Machine-learning estimates for known or invented materials:

Sb2 Se1 Te2 (P-62m), Sb vacancy, Δμ at the growth limit of lowest defect ΔHf
functional: ML-r2SCAN+rVV10 with HSE06 band edges
remark: further charges may be stable
defect formation energy E^f for a mid-gap Fermi level: 0.06 eV

Sr2LaNbO6 (Pc), Sr vacancy, in the growth that favours it most
functional: ML-r2SCAN with HSE06 band edges
remark: further charges may be stable
defect formation energy E^f for a mid-gap Fermi level: 0.68 eV

Cl8 Hg1 Na6 (Fm-3m), native Hg interstitial, Δμ at the growth limit of lowest defect ΔHf
functional: ML-r2SCAN with HSE06 band edges
remark: further charges may be stable
defect formation energy E^f for a mid-gap Fermi level: 0.64 eV

O4 Sc1 Ta1 (P2/c), vanadium substituting for Sc
functional: an ML model of the study of a defect (r2SCAN, against HSE06's band edges, with one trapped carrier's self-interaction removed)
remark: further charges may be stable
defect formation energy at mid-gap under the most favorable growth conditions: 0.00 eV

Ga4 Ge1 O8 (C2/m), native Ga interstitial, Δμ at the growth limit of lowest defect ΔHf
functional: ML-r2SCAN with HSE06 band edges
remark: further charges may be stable
defect formation energy E^f for a mid-gap Fermi level: 0.37 eV

Li2NiO2 (P-3m1), Fe on Li's site
functional: an ML model of the study of a defect (r2SCAN, against HSE06's band edges, with one trapped carrier's self-interaction removed)
remark: further charges may be stable
defect formation energy at mid-gap under the most favorable growth conditions: 1.92 eV

Ge1 O4 Si1 (P3121), N substituting for O, Δμ at the growth limit of lowest defect ΔHf
functional: ML-r2SCAN with HSE06 band edges
remark: further charges may be stable
defect formation energy E^f for a mid-gap Fermi level: 3.19 eV

Gd1 O6 Y3 (I213), H interstitial
functional: an ML model of the study of a defect (r2SCAN, against HSE06's band edges)
remark: further charges may be stable
defect formation energy at mid-gap under the most favorable growth conditions: 0.94 eV

B6 Be2 O11 (P-1), Li substituting for Be
functional: an ML model of the study of a defect (r2SCAN, against HSE06's band edges)
remark: further charges may be stable
defect formation energy at mid-gap under the most favorable growth conditions: -0.94 eV

chalcopyrite BeGeAs2, Hf substituting for Be, Δμ at the growth limit of lowest defect ΔHf
functional: ML-r2SCAN+rVV10 with HSE06 band edges
remark: further charges may be stable
defect formation energy E^f for a mid-gap Fermi level: 3.16 eV

S1 Se1 (P42/mmc), native S interstitial, Δμ at the growth limit of lowest defect ΔHf
functional: ML-r2SCAN with HSE06 band edges
remark: further charges may be stable
defect formation energy E^f for a mid-gap Fermi level: 0.85 eV

O2 S1 Y2 (P-3m1), H interstitial, Δμ at the growth limit of lowest defect ΔHf
functional: ML-r2SCAN with HSE06 band edges
remark: further charges may be stable
defect formation energy E^f for a mid-gap Fermi level: 1.66 eV

CdAl2Te4 (I-4), P on Te's site, in the growth that favours it most
functional: ML-r2SCAN+rVV10 with HSE06 band edges
remark: further charges may be stable
defect formation energy E^f for a mid-gap Fermi level: 0.64 eV

Nb2 O7 Sn2 (P2/c), native Sn interstitial, Δμ at the growth limit of lowest defect ΔHf
functional: ML-r2SCAN with HSE06 band edges
remark: further charges may be stable
defect formation energy E^f for a mid-gap Fermi level: 1.60 eV

Hf1 O4 Si1 (I41/a), B interstitial
functional: an ML model of the study of a defect (r2SCAN, against HSE06's band edges)
remark: further charges may be stable
defect formation energy at mid-gap under the most favorable growth conditions: 3.37 eV

Sb2 Se3 (C2/m), Te substituting for Sb, Δμ at the growth limit of lowest defect ΔHf
functional: ML-r2SCAN+rVV10 with HSE06 band edges
remark: further charges may be stable
defect formation energy E^f for a mid-gap Fermi level: 0.45 eV

Ca3 In2 N4 (C2/c), La substituting for Ca, Δμ at the growth limit of lowest defect ΔHf
functional: ML-r2SCAN with HSE06 band edges
remark: further charges may be stable
defect formation energy E^f for a mid-gap Fermi level: 0.05 eV

Be1 Cd4 S5 (I-4m2), S-on-Cd antisite, Δμ at the growth limit of lowest defect ΔHf
functional: ML-r2SCAN with HSE06 band edges
remark: further charges may be stable
defect formation energy E^f for a mid-gap Fermi level: 1.86 eV

Li2Ag2SeS3 (C2), interstitial H
functional: an ML model of the study of a defect (r2SCAN, against HSE06's band edges)
remark: further charges may be stable
defect formation energy at mid-gap under the most favorable growth conditions: 1.11 eV

Ag2HgGeTe2Se2 (C2), interstitial H
functional: an ML model of the study of a defect (r2SCAN+rVV10, against HSE06's band edges)
remark: further charges may be stable
defect formation energy at mid-gap under the most favorable growth conditions: 1.14 eV

Li1 Nb1 Rb2 S4 (R-3), S vacancy, Δμ at the growth limit of lowest defect ΔHf
functional: ML-r2SCAN+rVV10 with HSE06 band edges
remark: further charges may be stable
defect formation energy E^f for a mid-gap Fermi level: 2.08 eV

ScCrO4Cl (C2/m), O vacancy, in the growth that favours it most
functional: ML-r2SCAN with HSE06 band edges
remark: further charges may be stable
defect formation energy E^f for a mid-gap Fermi level: 1.17 eV

Al1 Ba2 Ge1 P1 (P21/m), Er substituting for Ba, Δμ at the growth limit of lowest defect ΔHf
functional: ML-r2SCAN+rVV10 with HSE06 band edges
remark: further charges may be stable
defect formation energy E^f for a mid-gap Fermi level: 1.15 eV

Ba1 Ge1 Hg1 S4 (Ama2), vanadium substituting for Ge, Δμ at the growth limit of lowest defect ΔHf
functional: ML-r2SCAN+rVV10 with HSE06 band edges
remark: further charges may be stable
defect formation energy E^f for a mid-gap Fermi level: 0.47 eV